Estimates for ideal, clean interfaces

MoC(11-20)/Ag3Sn(021) was studied in ML-estimated r2SCAN+rVV10, where its W_sep equals 2.33 J/m². Fm-3m TaC(100) on P-4m2 AlGaAs2(001) [zincblende (100)] was studied in ML-estimated r2SCAN+rVV10 (remark: this method failed a lab check: work of separation), where its W_sep equals 0.86 J/m². Within ML-estimated r2SCAN+rVV10, a film of Co(0001) on N-terminated Ta2N(0001) (remark: this method has passed no lab check, and failed one on pairs that react) is found to have a W_sep of 2.94 J/m². Within ML-estimated r2SCAN+rVV10, MgBr2(0001)/CaCl2(110) is found to have a W_sep of 0.14 J/m².